Estimates for ideal, clean interfaces

With ML-estimated r2SCAN+rVV10, we obtain for MgRh₂O₄(100) on a BaSnO₃(110) substrate an ideal work of separation (W_sep) of 2.62 J m⁻².
With ML-estimated r2SCAN+rVV10, we obtain for LaCu₂(101̄1) on an Y₄C₅(010) substrate an ideal work of separation (W_sep) of 2.23 J m⁻².
Calculations on LaRh(010) on a Bi₂O₂S(011) substrate with ML-estimated r2SCAN+rVV10 (remark: this method failed a lab check: work of separation) yield an ideal work of separation (W_sep) of 1.51 J m⁻².
With ML-estimated r2SCAN+rVV10, we obtain for Cu₃Al(100) on a Cu₃Ge(100) substrate an ideal work of separation (W_sep) of 3.1 J m⁻².